Estimated by a model fitted to DFT

[ML-estimated HSE06] wurtzite GaN, C(N)-K(i) complex: binding energy ((C(N)-K(i))^{+} from C(N)^{0} + K(i)^{+}, isolated defects minus complex) = 0.26 eV
[ML-HSE06] 4H-SiC [P63mc], Ag(Si)-Be(Si) complex: binding energy (neutral defects, isolated defects minus complex) = 0.99 eV
[estimated r2SCAN] garnet Y3Al5O12, migration of the vanadium interstitial, +3 charge state: migration barrier = 1.21 eV
[estimated r2SCAN] Ta [Im-3m], C migration by the vacancy mechanism, bcc, on Ta's site, paired with a vacancy of Ta: migration barrier = 1.51 eV
[surrogate r2SCAN] cuprite Cu2O, migration of the I interstitial, +1 charge state: migration barrier = 0.44 eV
[ML-HSE06] beta-Si3N4 [P63/m], Ti(Si)-Zr(Si) complex: binding energy ((Ti(Si)-Zr(Si))^{2-} from Ti(Si)^{-} + Zr(Si)^{-}, isolated defects minus complex) = -0.01 eV
[surrogate HSE06] wurtzite ZnO [P63mc], Si(O)-Cu(i) complex: binding energy ((Si(O)-Cu(i))^{4+} from Si(O)^{2+} + Cu(i)^{2+}, isolated defects minus complex) = -0.68 eV
[ML-HSE06] hexagonal La2O3 [P-3m1], N(O)-Co(i) complex: binding energy ((N(O)-Co(i))^{-} from N(O)^{-} + Co(i)^{0}, isolated defects minus complex) = 0.32 eV
[estimated HSE06] InGaZnO4 [P2/m], La on Ga's site next to a vacancy of In, an ordered alloy: binding energy (Fermi energy at the conduction band edge, isolated defects minus complex) = 0.48 eV
[ML-HSE06] monoclinic HfO2, B(Hf)-C(i) complex: binding energy ((B(Hf)-C(i))^{0} from B(Hf)^{-} + C(i)^{+}, isolated defects minus complex) = 2.99 eV
[surrogate HSE06] ordered Hf0.5Zr0.5O2 [Pc], Mg(Zr)-Re(Zr) complex, ordered arrangement of the alloy atoms (remark: shallow levels aren't counted): charge-state transition level (3−/2−) referenced to the VBM = 4.84 eV
[ML-predicted HSE06] theta-Al2O3 [C2/m], Y on Al's site next to interstitial Ni: binding energy ((Y(Al)-Ni(i))^{+} from Y(Al)^{0} + Ni(i)^{+}, isolated defects minus complex) = 0.22 eV
[ML-HSE06] rhombohedral LaAlO3 [R-3c], Hf on Al's site next to W on Al's site: binding energy ((Hf(Al)-W(Al))^{-} from Hf(Al)^{+} + W(Al)^{-} + e⁻, isolated defects minus complex) = 0.43 eV
[ML-r2SCAN] wurtzite BeO, migration of the Hf interstitial, +4 charge state: migration barrier = 3.03 eV
[ML-estimated r2SCAN] orthorhombic NiSi, migration of the W(Si)–v(Si) pair: migration barrier = 1.82 eV
[ML-r2SCAN] BAs [F-43m], Ca migration by the vacancy mechanism, zinc-blende, on B's site, paired with a vacancy of B, charge -2: migration barrier = 3.7 eV
[surrogate HSE06] wurtzite AlN [P63mc], B(Al)-Mo(Al) complex: binding energy ((B(Al)-Mo(Al))^{+} from B(Al)^{0} + Mo(Al)^{+}, isolated defects minus complex) = 0.33 eV
[ML-estimated HSE06] tetragonal SrTiO3 [I4/mcm], Ga(Ti)-Nb(Sr) complex: binding energy (Fermi energy at the conduction band edge, isolated defects minus complex) = 0.08 eV
[ML-estimated HSE06] cubic CeO2, Nb(Ce)-v(Ce) complex (remark: shallow levels aren't counted): charge-state transition level (−/0) referenced to the VBM = 1.31 eV
[ML-HSE06] zircon (ZrSiO4), Mo(Si)-Ta(Zr) complex (remark: shallow levels aren't counted): charge-state transition level (−/0) referenced to the VBM = 5.34 eV
[estimated r2SCAN] WC-type TaN, migration of the B(N)–v(N) pair: migration barrier = 4.53 eV
[ML-predicted HSE06] cubic In2O3, Cu(In)-v(In) complex: binding energy (Fermi level at the host's own trapped hole's level, isolated defects minus complex) = 0.77 eV
[surrogate HSE06] C [Fd-3m], Al on C's site next to Pd on C's site (remark: shallow levels aren't counted): charge-state transition level (2−/−) referenced to the VBM = 4.38 eV
[ML-predicted HSE06] bixbyite Y2O3, Ge(Y)-Nb(Y) complex (remark: shallow levels aren't counted): charge-state transition level (+/3+) under the CBM = 2.46 eV
[surrogate HSE06] α-quartz GeO2 [P3121], P on Ge's site next to Ti on Ge's site: binding energy ((P(Ge)-Ti(Ge))^{-} from P(Ge)^{-} + Ti(Ge)^{0}, isolated defects minus complex) = 0.81 eV
[ML-HSE06] bixbyite Sc2O3, migration of the W interstitial, +6 charge state: migration barrier = 2.61 eV
[ML-predicted HSE06] tungstenite (WS2) [P63/mmc], Cu(W)-Mn(i) complex: binding energy ((Cu(W)-Mn(i))^{+} from Cu(W)^{-} + Mn(i)^{2+}, isolated defects minus complex) = 1.8 eV
[ML-predicted HSE06] h-BN, Y(B)-B(i) complex (remark: shallow levels aren't counted): charge-state transition level (2−/−) referenced to the VBM = 5.09 eV
[surrogate HSE06] rock-salt MgO, H(i)-Li(i) complex: binding energy ((H(i)-Li(i))^{2+} from H(i)^{+} + Li(i)^{+}, isolated defects minus complex) = -0.22 eV
[ML-estimated r2SCAN] monoclinic ZrO2, migration of the Al interstitial, +1 charge state: migration barrier = 2.43 eV
[ML-HSE06] rutile (TiO2), Co(i)-Cr(i) complex (remark: shallow levels aren't counted): charge-state transition level (3+/4+) referenced to the VBM = 2.1 eV
[surrogate HSE06] zinc-blende AlAs, migration of the Ta interstitial, +1 charge state: migration barrier = 1.76 eV